This document contains no calculations or measurements, only machine-learned estimates of what each named method would give. Some random noise has been added.

The estimated r2SCAN prediction for the bulk-to-interface segregation energy of interstitial Ag located at the Si(110)/Hf2Au (relaxed from COD 1510176) boundary (remark: an idealized interface) is about -2.4 eV.
The segregation energy (final minus initial energy as the dopant leaves the semiconductor interior for the best interface site) obtained with estimated r2SCAN for the Y5Ge3/Si(001) interface with the O_i defect (remark: an idealized interface) is about -3.61 eV.
Q: What is the estimated HSE06 pairing energy (isolated neutral defects minus neutral pair, positive if bound) for a defect pair in Ge with a single Au interstitial next to Sb substituting for Ge? A: about 0.5 eV.
Method: estimated HSE06; property: pairwise binding energy; structure: the C_i defect and substitutional Na on neighbouring sites in Si (remark: all defects neutral); value: 3.5 eV.
In the estimated HSE06 description of the 1NN complex of Sn occupying one Ge site with F on a host lattice site in germanium, the binding energy (energy released when two neutral defects form a neutral pair) is 1.0 eV.
For reference, the estimated HSE06 binding energy for a single B atom replacing Ge as a nearest neighbour of an interstitial Zr atom in germanium (remark: all defects neutral) is 1.7 eV.
Next is the 1NN complex of the Ba-on-Si substitution with Hf at an interstitial site in Si, where estimated HSE06 puts the neutral-pair binding energy at 2.7 eV.
Using estimated r2SCAN+rVV10, we find that the relaxed work of separation for TiN(001) on Al2O3(0001) (corundum structure) with an amount of Mn equivalent to 0.12 ML between them (remark: this method failed a lab check: a work of adhesion's change between two substrates) is about 1.53 J/m2.
The entry for the Hf_i defect where RhO2 meets SiGe(001) (remark: an idealized interface) records the estimated r2SCAN segregation energy as -3.93 eV.
Within the estimated r2SCAN+rVV10 approximation, the work of separation after relaxation for Sb(0001) on TiSi2(001) (C54 structure) with 5.1e14 atoms/cm² of O trapped beneath the film (remark: this method has passed no lab check, and failed one on pairs that react) takes the value 0.7 J/m².
We consider α-cristobalite-type SiO2(101) coated with Ag(111), with 9.8e14 H atoms per square centimetre at the boundary (remark: this method failed a lab check: a work of adhesion's change between two substrates), for which the estimated r2SCAN+rVV10 work of separation (relaxed separated slabs minus the joined interface, per unit area, with the impurity on its preferred side) is 0.51 J/m2.
Next is a defect pair in germanium with Ca on a host lattice site next to Te at a site normally held by Ge, where estimated HSE06 puts the pair stabilization energy (energy saved by combining two neutral defects into a neutral complex) at 2.3 eV.
The predicted pair binding energy for the first-neighbour pair formed by Sr at a site normally held by Ga and substitutional Cl on the P site in zinc-blende GaP (remark: all defects neutral), using estimated HSE06, is about 3.3 eV.
Estimated segregation energy for interstitial Fe located at the Si(001)/Hf boundary (remark: an idealized interface) (estimated r2SCAN): -2.93 eV.
The estimated HSE06 data give the neutral binding energy (referenced to the two isolated neutral defects, positive if pairing is favoured) for one S atom in place of a host O atom as a nearest neighbour of Ag at a site normally held by N in orthorhombic Si2N2O as about 0.1 eV.
Density functional theory with estimated r2SCAN+rVV10 puts the relaxed work of separation (impurity left on the energetically preferred surface) for the W(110)/WO2(111) (tugarinovite structure) junction incorporating 1.4e15 Mg atoms per square centimetre (remark: this method has passed no lab check, and failed one on pairs that react) at 2.21 J/m².
